Surrogate-model predictions

formula & method & remark & interfacial work of separation [J m-2] \\
\hline
Pt$_2$Si(100)/Ba$_2$PdF$_6$(100) stack & ML-estimated r2SCAN+rVV10 & this method failed a lab check: work of separation & 0.74 \\
Cu(100)/ZrS$_2$(0001) stack & ML-estimated r2SCAN+rVV10 & this method failed a lab check: work of separation & 1.2 \\
TmIn$_3$(100)/MgPd(100) stack & ML-estimated r2SCAN+rVV10 & - & 3.15 \\
R-3c NdAlO3(0001) on P63mc GaN(10-10) & ML-estimated r2SCAN+rVV10 & - & 1.77 \\